Au3 Ba1 Pd1 Zn1 (C2, monoclinic) / ML-DFT-r2SCAN / modulus of elasticity in shear 23.4 GPa
LaNdAg2Sb4O10 (P21/c) / ML-r²SCAN+rVV10 / incompressibility 53 GPa
amorphous SiO2/HfO2 with an oxide layer of 75% Rb and 25% Nb / ML-DFT-r2SCAN (remark: a learned potential made the glass; this method failed a lab check; the HfO2 is largely crystalline) / ΔVth -1.645 V
a-Sb38Hf36Se26 / ML-r²SCAN with HSE06's shift (remark: a learned potential made the glass; this method failed a lab check) / estimated Tauc gap energy ET 1.60 eV
a-TiO2-HfO2 (31 mol% HfO2, balance TiO2) / ML-r²SCAN with HSE06's shift (remark: a learned potential made the glass; this method failed a lab check) / estimated Tauc gap energy ET 4.11 eV
MnCoAs (Pnma) / ML-DFT-r2SCAN / modulus of elasticity in shear 67 GPa
Er5Si3 on Si(111), with segregated Ba / ML-r²SCAN with HSE06 band edges (remark: this method failed a lab check; 4f levels left out) / n-SBH 0.35 eV
Tb3InC (Pm-3m), (100) surface / ML-DFT-r2SCAN / work function 3.12 eV